At the ML-r²SCAN+rVV10 level, Na7Li16SmH48Rh8 in #164 (temperature: 300) shows an average lattice thermal conductivity κL at 300 K without isotope scattering (Boltzmann transport equation, r2SCAN) of 2.0 W/(m K). According to ML-r²SCAN+rVV10, Dy4S3 in #166 has a rigidity modulus of 45 GPa. At the ML-r2SCAN meta-GGA level, Sr3ScTiO6 in #167 shows a high-frequency dielectric constant of 4.5. At the ML-r2SCAN meta-GGA level, Cs2K5Mg6InH22 in Immm shows a mh* of 1.4 mₑ.